Surrogate-model predictions

ML-DFT-HSE06 predicts that Ca on the Hf site complexed with Mn on the Hf site in monoclinic hafnia [P2₁/c] has a binding energy ((Ca_{Hf}–Mn_{Hf}) (q = -3) from Ca_{Hf} (q = -2) + Mn_{Hf} (q = -1), positive if bound) of -0.13 eV.

ML-estimated DFT-HSE06 gives Ca on the Al site complexed with interstitial Al in alpha-aluminum oxide [R3̄c] a binding energy (neutral defects, positive if bound) of 7.9 eV.

ML-predicted DFT-HSE06 gives C on the Hf site complexed with Si on the Hf site in ordered Hf₀.₅Zr₀.₅O₂ [Pc] (ordered alloy structure) a binding energy ((C_{Hf}–Si_{Hf}) (q = +4) from C_{Hf} (q = +3) + Si_{Hf} (q = +1), positive if bound) of 0.98 eV.

surrogate DFT-HSE06 predicts that a substitutional Ag dopant complexed with a substitutional Ga dopant in diamond cubic silicon [Fd3̄m] has a binding energy ((Ag_{Si}–Ga_{Si}) (q = +1) from Ag_{Si} (q = +1) + Ga_{Si} (q = -1) + h⁺, positive if bound) of 1.28 eV.

ML-estimated DFT-HSE06 predicts that Sn on the Ga site complexed with interstitial Cr in zinc blende gallium(III) phosphide has a binding energy ((Sn_{Ga}–Crᵢ) (q = +1) from Sn_{Ga} (q = +1) + Crᵢ (q = 0), positive if bound) of 0.13 eV.

ML-estimated DFT-HSE06 predicts that C on N's site next to interstitial vanadium (V, which isn't a vacancy) in wurtzite AlN [P63mc] has a binding energy ((C_{N}–vanadiumᵢ) (q = +3) from C_{N} (q = 0) + vanadiumᵢ (q = +3), positive if bound) of 1.26 eV.

estimated DFT-HSE06 gives S on the O site complexed with interstitial Cl in monoclinic zirconium dioxide [P2₁/c] a binding energy ((S_{O}–Clᵢ) (q = +3) from S_{O} (q = +2) + Clᵢ (q = +1), positive if bound) of 0.63 eV.

surrogate DFT-HSE06 predicts that F on the N site complexed with S on the N site in wurtzite gallium(III) nitride [P6₃mc] has a binding energy (neutral defects, positive if bound) of 0.69 eV.

ML-estimated DFT-HSE06 gives Se on the S site complexed with interstitial Li in 2H-tungsten disulphide [P6₃/mmc] a binding energy ((Se_{S}–Liᵢ) (q = +1) from Se_{S} (q = 0) + Liᵢ (q = +1), positive if bound) of -0.09 eV.

ML-predicted DFT-HSE06 gives Be on the Ge site complexed with interstitial Fe in zinc blende Si₀.₅Ge₀.₅ [F4̄3m] (ordered alloy structure) a binding energy (neutral defects, positive if bound) of 1.7 eV.

ML-predicted DFT-HSE06 predicts that W on the In site complexed with interstitial Li in bixbyite indium(III) oxide has a binding energy ((W_{In}–Liᵢ) (q = +3) from W_{In} (q = +3) + Liᵢ (q = +1) + e⁻, positive if bound) of -0.66 eV.

estimated DFT-HSE06 gives Sr on W's site next to interstitial C in 2H-WSe2 [P63/mmc] a binding energy ((Sr_{W}–Cᵢ) (q = 0) from Sr_{W} (q = -1) + Cᵢ (q = +1), positive if bound) of 2.19 eV.